Machine-learning estimates, not calculations

crystal & space group & system & functional & result \\
\hline
h-BN & No. 194 & Ga–As defect pair ($\mathrm{Ga_{N}}$–$\mathrm{As_{B}}$) & ML-estimated HSE06 & binding energy of the complex (positive if bound) for n-type limit, E$_{F}$ = E$_{c}$ 1.82 eV \\
β-Ga$_{2}$O$_{3}$ & - & O–Zn defect pair ($\mathrm{O_{i}}$–$\mathrm{Zn_{Ga}}$) & ML-predicted HSE06 & binding energy of the complex (positive if bound) for ($\mathrm{Zn_{Ga}}$-$\mathrm{O_{i}}$)$^{×}$ from $\mathrm{Zn_{Ga}}$′ + $\mathrm{O_{i}}^{•}$ 0.82 eV \\
AlAs & - & Sn–Fe defect pair ($\mathrm{Sn_{Al}}$–$\mathrm{Fe_{Al}}$) & ML-HSE06 & binding energy of the complex (positive if bound) for ($\mathrm{Fe_{Al}}$-$\mathrm{Sn_{Al}}$)$^{•}$ from $\mathrm{Fe_{Al}}^{×}$ + $\mathrm{Sn_{Al}}^{•}$ 0.06 eV \\
cubic diamond (C) & - & H–Fe defect pair ($\mathrm{H_{i}}$–$\mathrm{Fe_{C}}$) & ML-HSE06 & binding energy of the complex (positive if bound) for E$_{F}$ = E$_{v}$ + E$_{g}$/2 1.65 eV \\
m-HfO$_{2}$ & - & O–Y defect pair ($\mathrm{O_{i}}$–$\mathrm{Y_{Hf}}$) & surrogate HSE06 & binding energy of the complex (positive if bound) for Fermi level at the host's own trapped hole's level 0.57 eV \\
InP & - & Sc–As defect pair ($\mathrm{Sc_{In}}$–$\mathrm{As_{In}}$) & estimated HSE06 & binding energy of the complex (positive if bound) for ($\mathrm{As_{In}}$-$\mathrm{Sc_{In}}$)$^{×}$ from $\mathrm{As_{In}}^{×}$ + $\mathrm{Sc_{In}}^{×}$ 0.12 eV \\
GaP & - & vacancy–vacancy defect pair ($\mathrm{V_{P}}$–$\mathrm{V_{P}}$) & ML-predicted HSE06 & binding energy of the complex (positive if bound) for neutral defects 1.45 eV \\
zircon-type HfSiO$_{4}$ & - & Mg–Be defect pair ($\mathrm{Mg_{Si}}$–$\mathrm{Be_{Si}}$) & ML-estimated HSE06 & binding energy of the complex (positive if bound) for ($\mathrm{Be_{Si}}$-$\mathrm{Mg_{Si}}$)′′′ from $\mathrm{Be_{Si}}$′ + $\mathrm{Mg_{Si}}$′′ -0.08 eV \\
GaAs & - & Na–I defect pair ($\mathrm{Na_{Ga}}$–$\mathrm{I_{As}}$) & ML-HSE06 & binding energy of the complex (positive if bound) for ($\mathrm{I_{As}}$-$\mathrm{Na_{Ga}}$)$^{×}$ from $\mathrm{I_{As}}^{••}$ + $\mathrm{Na_{Ga}}$′′ 1.63 eV \\
2H-WSe$_{2}$ & - & Li–Ge defect pair ($\mathrm{Li_{i}}$–$\mathrm{Ge_{W}}$) & estimated HSE06 & binding energy of the complex (positive if bound) for ($\mathrm{Ge_{W}}$-$\mathrm{Li_{i}}$)$^{×}$ from $\mathrm{Ge_{W}}$′ + $\mathrm{Li_{i}}^{•}$ 0.47 eV \\
AlN & - & Ta–La defect pair ($\mathrm{Ta_{Al}}$–$\mathrm{La_{Al}}$) & ML-predicted HSE06 & binding energy of the complex (positive if bound) for neutral defects 0.41 eV \\
rutile SnO$_{2}$ & - & Sr–In defect pair ($\mathrm{Sr_{Sn}}$–$\mathrm{In_{Sn}}$) & ML-HSE06 & binding energy of the complex (positive if bound) for ($\mathrm{In_{Sn}}$-$\mathrm{Sr_{Sn}}$)$^{×}$ from $\mathrm{In_{Sn}}^{×}$ + $\mathrm{Sr_{Sn}}^{×}$ 0.94 eV \\